Within ML-r²SCAN, As2In2Pt3Se12 in Cc is found to have a shear elastic modulus of 15 GPa.

Within ML-r2SCAN+rVV10, two-layer SiP2Se6 (remark: this method failed a lab check) is found to have a work of separation of 0.27 J/m2.

Within ML-HSE06 + spin-orbit coupling, Ga0.5In0.5As/Ga0.25Al0.75As, coherently strained to (001)-oriented Ge (remark: this method failed a lab check) is found to have a conduction band offset Ec(second layer) − Ec(first layer) of 0.6 eV.

Within ML-HSE06, the lutetium protactinium oxide LuPaO4 in R-3m is found to have a predicted band gap of 4.8 eV.